Surrogate-model predictions

[ML-DFT-HSE06] cubic diamond (C), carbon-cobalt pair (C_i–Co_i): complex binding energy (positive if bound) for (C_i–Co_i)^{•} from C_i^{×} + Co_i^{•} = 2.25 eV
[ML-predicted DFT-HSE06] diamond cubic Si, silver-carbon pair (Ag_Si–C_i) (remark: shallow levels aren't counted): (−2/−1) double acceptor level below the conduction band = 0 eV
[ML-estimated DFT-HSE06] monoclinic HfO2, titanium-beryllium pair (Ti_Hf–Be_i): complex binding energy (positive if bound) for (Ti_Hf–Be_i)′ from Ti_Hf′ + Be_i^{×} = 0.44 eV
[surrogate DFT-HSE06] cubic Y2O3, scandium-zinc pair (Sc_Y–Zn_Y): complex binding energy (positive if bound) for (Sc_Y–Zn_Y)′′′ from Sc_Y^{×} + Zn_Y′′′ = 0.22 eV
[estimated DFT-HSE06] beta-Ga2O3 [C2/m], interstitial F next to interstitial vanadium (V, which isn't a vacancy): complex binding energy (positive if bound) for (F_i–vanadium_i)^{••} from F_i′ + vanadium_i^{•••} = 1.62 eV
[ML-estimated DFT-HSE06] rock-salt MgO, germanium diffusing interstitially, q = -2: migration barrier = 1.19 eV
[ML-predicted DFT-HSE06] sapphire (Al2O3), zirconium-potassium pair (Zr_Al–K_i) (remark: shallow levels aren't counted): (0/+1) donor level above the valence band = 6.47 eV
[ML-estimated DFT-r2SCAN] zircon-type HfSiO4, iron diffusing interstitially, q = +2: migration barrier = 0.56 eV
[surrogate DFT-HSE06] fluorite CaF2, antimony-titanium pair (Sb_Ca–Ti_Ca): complex binding energy (positive if bound) for EF at midgap = -0.13 eV
[surrogate DFT-HSE06] zinc-blende GaAs [F-43m], selenium-vacancy pair (Se_As–Va_As) (remark: shallow levels aren't counted): (0/+2) transition level above the valence band = 0.48 eV
[ML-estimated DFT-HSE06] rutile GeO2 [P4_2/mnm], aluminum-silicon pair (Al_Ge–Si_Ge): complex binding energy (positive if bound) for (Al_Ge–Si_Ge)^{×} from Al_Ge^{×} + Si_Ge^{×} = 0.14 eV
[ML-estimated DFT-HSE06] zincite (ZnO), cadmium-tin pair (Cd_Zn–Sn_Zn): complex binding energy (positive if bound) for (Cd_Zn–Sn_Zn)^{•} from Cd_Zn^{×} + Sn_Zn^{•} = 0.12 eV
[ML-DFT-HSE06] 4H-SiC [P63mc], O on C's site next to Sb on Si's site: complex binding energy (positive if bound) for (O_C–Sb_Si)^{•••} from O_C^{••} + Sb_Si^{•} = -1.35 eV
[estimated DFT-HSE06] β-Si3N4 [P63/m], Ge on Si's site next to Lu on Si's site: complex binding energy (positive if bound) for EF at the VBM = 0.11 eV
[surrogate DFT-HSE06] wurtzite AlN [P63mc], S on N's site next to Sb on Al's site: complex binding energy (positive if bound) for EF at the VBM = -1.34 eV
[estimated DFT-HSE06] HfZrO4 [Pc], phosphorus-yttrium pair (P_O–Y_Zr), chemically ordered alloy (remark: shallow levels aren't counted): (−2/0) transition level above the valence band = 2.88 eV
[estimated DFT-HSE06] wurtzite BeO [P63mc], Ba on Be's site next to Zn on Be's site: complex binding energy (positive if bound) for (Ba_Be–Zn_Be)^{••} from Ba_Be^{•} + Zn_Be^{•} = -0.11 eV
[estimated DFT-HSE06] α-quartz SiO2, arsenic-iron pair (As_Si–Fe_i) (remark: shallow levels aren't counted): (+2/+3) triple donor level above the valence band = 0.28 eV
[ML-predicted DFT-HSE06] A-La2O3, indium-silicon pair (In_La–Si_La): complex binding energy (positive if bound) for neutral pair from neutral constituents = 0.25 eV
[ML-estimated DFT-r2SCAN] zinc-blende ZnS, hafnium diffusing interstitially, q = +4: migration barrier = 1.84 eV
[ML-DFT-r2SCAN] monoclinic ZrO2, molybdenum diffusing interstitially, q = +1: migration barrier = 2.69 eV
[ML-predicted DFT-HSE06] anatase (TiO2), niobium-chromium pair (Nb_Ti–Cr_i): complex binding energy (positive if bound) for (Nb_Ti–Cr_i)^{•••••} from Nb_Ti^{•} + Cr_i^{••••} = -0.25 eV
[ML-estimated DFT-HSE06] zinc-blende InP [F-43m], Li on In's site next to interstitial Cl: complex binding energy (positive if bound) for (Li_In–Cl_i)^{×} from Li_In′ + Cl_i^{•} = 1.4 eV
[surrogate DFT-HSE06] rhombohedral LaAlO3 [R-3c], Sc on Al's site next to a vacancy of La (remark: shallow levels aren't counted): (−3/−1) transition level above the valence band = 0.95 eV
[ML-predicted DFT-HSE06] wurtzite GaN, vacancy-nitrogen pair (Va_Ga–N_i): complex binding energy (positive if bound) for (Va_Ga–N_i)′′ from Va_Ga′′ + N_i^{×} = 3.19 eV
[ML-DFT-HSE06] CuAu-I ordered InGaAs2 [P-4m2], Ge on Ga's site next to a vacancy of Ga, an ordered alloy (remark: shallow levels aren't counted): (−1/0) acceptor level above the valence band = 0.06 eV